# A fitted model's guesses (not simulated directly)

Q: What does ML-r2SCAN+rVV10 with HSE06 band edges give for Tl(0001) on PbO(001) (litharge structure)?
A: The n-type barrier height is 0.6 eV.

Q: What does ML-r2SCAN+rVV10 with HSE06 band edges give for CuPd (110) bonded to β-gallia-type Al2O3 (100)?
A: The n-type barrier height is 3.0 eV.

Task: estimate the ML-r²SCAN result for Sc2PdGe2 (C2/m).
Answer: intraband plasma frequency 2.7 eV

Q: What does ML-r2SCAN+rVV10 give for monoclinic SnY6P2Te3 (C2/m)?
A: The incompressibility is 72 GPa.

Task: estimate the ML-r²SCAN result for amorphous lead bismuth tellurium barium oxide (Pb0.62Bi0.21Te0.13Ba0.04O1.235) (remark: a learned potential made the glass).
Answer: static dielectric constant 19

Q: What does ML-r²SCAN give for a tetragonal Y15HfSi4(111) slab (P4/mmm)?
A: The surface energy σ is 1.2 J/m^2.

Task: estimate the ML-r2SCAN+U result for InNdO3 perovskite (remark: without LO-TO splitting).
Answer: highest Γ-point phonon frequency 628 cm-1

Q: What does ML-r2SCAN+rVV10 give for tetragonal ordered Mg0.8Cd0.2S (I-4) (temperature: 300)?
A: The average lattice thermal conductivity κ_L at 300 K without isotope scattering (Boltzmann transport equation, r2SCAN) is 10 W/m-K.

Task: estimate the ML-r²SCAN result for an isolated Zr solute atom in cubic Fe (Im-3m).
Answer: solution energy relative to the elemental solute 0.7 eV

Q: What does ML-r2SCAN+rVV10 with HSE06 band edges give for single-layer ZrS2 in contact with HfSiS (remark: this method failed a lab check)?
A: The n-type barrier height is 0.3 eV.

Task: estimate the ML-r²SCAN result for orthorhombic Cs3OCl (Pma2).
Answer: incompressibility 14 GPa

Task: estimate the ML-r2SCAN with HSE06 band edges result for N vacancy in MgZrN2 (R-3m) (in the growth that favours it most) (remark: further charges may be stable).
Answer: formation energy with the Fermi level at midgap -0.3 eV

Q: What does ML-r2SCAN+rVV10 give for tetragonal BiHg2InRbCs3As2 (P-42_1m) (temperature: 300)?
A: The average lattice thermal conductivity κ_L at 300 K without isotope scattering (Boltzmann transport equation, r2SCAN) is 0.3 W/m-K.

Q: What does ML-RPBE give for a trigonal Fe23ZnSi3Ge12(20-21) slab (P-3m1)?
A: The nitrogen adsorption energy calculated with the RPBE functional is -0.4 eV.

Q: What does ML-HSE06 give for amorphous Ge64Y30Ta6 oxynitride with 30% N (remark: a learned potential made the glass)?
A: The estimated energy gap including band tails is 3.8 eV.

Task: estimate the ML-HSE06 + spin-orbit coupling result for the junction between GaAs and In0.375Ga0.625As0.5625P0.4375, pseudomorphic on In0.5Ga0.5As(001) (remark: this method failed a lab check).
Answer: VBM of the first layer relative to the second layer 0.2 eV

Task: estimate the ML-r2SCAN+rVV10 result for trigonal HfAl2Se5 (P3m1).
Answer: E_form -1.2 eV atom⁻¹

Task: estimate the ML-r2SCAN+rVV10 result for Pd (001) bonded to NaCl (001) (remark: this method failed a lab check).
Answer: work of separation 0.6 J/m^2

Task: estimate the ML-r2SCAN+rVV10 result for an orthorhombic TiCa2Se4(101) slab (Pnma) (from the bulk band edges).
Answer: ionisation energy 5.9 eV

Q: What does ML-r2SCAN+U give for a rhombohedral FeNaCs2F6(02-21) slab (R-3m)?
A: The surface energy σ is 0.4 J/m^2.

Task: estimate the ML model of a dielectric-dependent hybrid + spin-orbit coupling result for the junction between BaZrO3 and La0.5Bi0.5InO3, pseudomorphic on SrTiO3(001) (remark: this method failed a lab check).
Answer: VBM of the first layer relative to the second layer -1.1 eV

Q: What does ML-r²SCAN give for orthorhombic ordered S0.5Se0.5Si (Cmcm)?
A: The electrical resistivity at 300 K is 39 μΩ cm.

Q: What does ML-r²SCAN give for monoclinic Ag4Zn4Br9Cl3 (Cm) (remark: without LO-TO splitting)?
A: The highest Γ-point phonon frequency is 277 cm-1.

Q: What does ML-r2SCAN+rVV10 give for the LaTiI bilayer (remark: this method failed a lab check)?
A: The work of separation is 0.30 J/m^2.

Task: estimate the ML-r2SCAN+rVV10 result for amorphous Ge46In34Sb20 oxide (remark: a learned potential made the glass).
Answer: density 5.5 g/cm^3

Q: What does ML-r2SCAN+rVV10 give for a monoclinic UK2TeO7(100) slab (P2_1/c) (from the bulk band edges)?
A: The ionisation energy is 4.5 eV.

Q: What does ML-r2SCAN+rVV10 give for Pa2Ga3SCl15 (C2/m)?
A: The shear elastic modulus is 6 GPa.

Q: What does ML-r²SCAN give for orthorhombic Zn4Ge3Pd2S6 (Pcca)?
A: The average electron effective mass is 0.6 m_0.

Task: estimate the ML-GW (G0W0@r2SCAN) result for monoclinic Sc8MgTl10GeS20 (P2).
Answer: estimated energy band gap 1.5 eV

Q: What does ML-r2SCAN+rVV10 give for Pb(111) on C-ended Ti3AlC(001) (antiperovskite structure) (remark: this method failed a lab check)?
A: The work of separation is 1.5 J/m^2.

Task: estimate the ML-r²SCAN result for triclinic Mg8PbSi7F48 (P1).
Answer: hole effective mass m_p* 32 m_0

Task: estimate the ML-r²SCAN result for a neutral V_{S} center in orthorhombic TaCr3Cu2S8 (Pmma) (S-rich chemical potentials).
Answer: energy of formation 2.6 eV